Surrogate-model predictions

## InGaAs2 [P-4m2], F migration by the vacancy mechanism, ordered zinc-blende, on As's site, paired with a vacancy of As, charge -1
surrogate DFT-HSE06 results
migration barrier: 2.39 eV

## tetragonal zirconia, vacancy-assisted diffusion of substitutional N on O sites, singly negative
estimated DFT-r2SCAN results
migration barrier: 2.29 eV

## aluminum nitride, migration of the Ga interstitial, singly negative
estimated DFT-r2SCAN results
migration barrier: 1.2 eV

## cadmium telluride, vacancy-assisted diffusion of substitutional Be on Cd sites, doubly negative
surrogate DFT-r2SCAN results
migration barrier: 1.57 eV